# A fitted model's guesses for real and hypothetical materials

Crystal, Theory, Remark, Ec − EF at the interface [eV]
P4_2/mnm tin dioxide (110) covered by P-6m2 niobium nitride (10-10), ML-r²SCAN+rVV10 with HSE06 band edges, this method failed a lab check, -0.05